Rough figures, taken from calculations and perturbed at random

- 4H-SiC in P63mc, S on C's site next to interstitial H: approximate HSE06 E<sub>b</sub> (neutral pair from neutral constituents, positive if bound) 2.58 eV
- beta-gallium(III) oxide, (S<sub>O</sub>–Li<sub>Ga</sub>) defect complex: approximate HSE06 E<sub>b</sub> (neutral pair from neutral constituents, positive if bound) 2.44 eV